Rough figures, taken from calculations and perturbed at random

According to approximate HSE06 hybrid DFT, a germanium–carbon defect pair (GeGa–CO) in monoclinic gallium sesquioxide has an E<sub>bind</sub> (energy released on pairing) for Fermi level at the conduction band minimum of 1.66 eV. At the approximate HSE06 hybrid DFT level, a fluorine–beryllium defect pair (F<sub>i</sub>–Be<sub>Si</sub>) in 4H-carborundum in P6<sub>3</sub>mc, #186 (remark: Be_Si–F_i can rearrange into a lower defect) shows an E<sub>bind</sub> (energy released on pairing) for Be<sub>Si</sub><sup>2-</sup> + F<sub>i</sub><sup>+</sup> ⇌ (Be<sub>Si</sub>–F<sub>i</sub>)<sup>-</sup> of 2.86 eV. At the approximate HSE06 hybrid DFT level, a magnesium–aluminum defect pair (MgHf–AlHf) in hafnium zirconate in Pc, #7 (ordered mixed crystal) shows an E<sub>bind</sub> (energy released on pairing) for Al<sub>Hf</sub><sup>-</sup> + Mg<sub>Hf</sub><sup>2-</sup> ⇌ (Al<sub>Hf</sub>–Mg<sub>Hf</sub>)<sup>3-</sup> of -0.22 eV. At the approximate HSE06 hybrid DFT level, a vacancy–strontium defect pair (VO–SrHf) in baddeleyite-type hafnium(IV) oxide shows an E<sub>bind</sub> (energy released on pairing) for Sr<sub>Hf</sub><sup>2-</sup> + V<sub>O</sub><sup>0</sup> ⇌ (Sr<sub>Hf</sub>–V<sub>O</sub>)<sup>2-</sup> of 0.23 eV.